A fitted model's guesses for real and hypothetical materials

With ML-HSE06, we obtain for Sr9La2ScAs9 [Ama2] a predicted band gap with SOC of 1.4 eV.

Calculations on the yttrium scandium chromium selenide Y$_{18}$Sc$_{3}$Cr$_{8}$Se$_{16}$ [Pnnm] with ML-r²SCAN+rVV10 yield a lowest plasmon excitation energy of 17 eV.

Calculations on amorphous Sn–Ti–As–Te (18 at.% Sn, 7 at.% Ti, 20 at.% As and 55 at.% Te) with ML-r²SCAN+rVV10 (remark: a learned potential made the glass) yield an average coordination number of 3.

Calculations on AlGe$_{2}$N$_{3}$ [Pnma] with ML-r2SCAN yield a vibrational free energy at 100 K of 81 meV/atom.

With ML-r2SCAN, we obtain for Ba9Mg6Ag4Pd8 [C2/m] a cohesive energy per atom of 3.1 eV per atom.

Calculations on the sodium thallium cerium sulfide NaTlCeS$_{3}$ [P2$_{1}$/m] with ML-r²SCAN+rVV10 shifted to the HSE06 gap yield a refractive index along the c axis at 589 nm of 3.1.

Calculations on the interface between ZrGa$_{2}$ and Si(111) with ML-r²SCAN with HSE06 band edges (remark: this method failed a lab check) yield a Schottky barrier to the valence band of 0.8 eV.

With ML-r²SCAN+U, we obtain for the CaSc$_{2}$Sb$_{2}$(PO$_{4}$)$_{6}$ (10$\bar{1}$4) surface [R$\bar{3}$] an occupied surface-state level above the bulk VBM of 1.0 eV.